Surrogate-model predictions

According to ML-r²SCAN+rVV10, MgCN2(01-12)/SiO2(001) [I-42d] has a work of interfacial separation of 1.19 J/m².
According to ML-r²SCAN+rVV10, RuAl(111)/SrMg2N2(0001) (remark: this method failed a lab check: work of separation) has a work of interfacial separation of 2.56 J/m².
At the ML-r²SCAN+rVV10 level, Pm-3m PrMg(100) on Pm-3m CoAl(100) shows a work of interfacial separation of 4.01 J/m².
According to ML-r²SCAN+rVV10, Pd(111) on a C40-type NbSi2(0001) substrate (remark: this method has passed no lab check, and failed one on pairs that react) has a work of separation (WoS) of 4.34 J/m².
According to ML-r²SCAN+rVV10, CuScO2(10-10)/SrMg2As2(0001) has a work of interfacial separation of 0.96 J/m².
At the ML-r²SCAN+rVV10 level, FePt(101)/ScPtSb(110) (remark: this method failed a lab check: work of separation) shows a work of interfacial separation of 2.66 J/m².
At the ML-r²SCAN+rVV10 level, Os(0001) on TiB(101) (FeB structure) (remark: this method has passed no lab check, and failed one on pairs that react) shows a work of separation (WoS) of 4.55 J/m².
At the ML-r²SCAN+rVV10 level, Au(111) on Ni2B(112) (CuAl2 structure) (remark: this method has passed no lab check, and failed one on pairs that react) shows a work of separation (WoS) of 3.13 J/m².
According to ML-r²SCAN+rVV10, Sc(0001) on a rock salt-type ZrC(110) substrate (remark: this method has passed no lab check, and failed one on pairs that react) has a work of separation (WoS) of 4.24 J/m².
At the ML-r²SCAN+rVV10 level, CuInTe2(103)/FeAs2(010) shows a work of interfacial separation of 0.84 J/m².
At the ML-r²SCAN+rVV10 level, VTc(100)/ScPt3(100) shows a work of interfacial separation of 5.32 J/m².
At the ML-r²SCAN+rVV10 level, NiB(111)/SrHg(110) shows a work of interfacial separation of 2.13 J/m².